# Machine-learning estimates (not calculations)

| Formula | Space group | Functional | Predicted E_gap with SO coupling [eV] |
|---|---|---|---|
| Ba2Mg6Al3Ga5Si6Sn3 | Immm | ML-DFT-r2SCAN | 0.00 |